- interface between α-FeSi2 and AlGaN2(000-1): ML-r2SCAN with HSE06 band edges (remark: this method failed a lab check) n-type Schottky barrier 0.4 eV
- amorphous In54As44Ga2 oxide: ML-r2SCAN+rVV10 (remark: a learned potential made the glass) modulus of elasticity in tension 85 GPa
- ScF3(100) covered by NbGa3(001): ML-r2SCAN+rVV10 with HSE06 band edges (remark: this method failed a lab check) n-type Schottky barrier 2.0 eV
- Tb2TiSe5 [Pnma]: ML-r2SCAN meta-GGA hole effective mass 0.6 m_0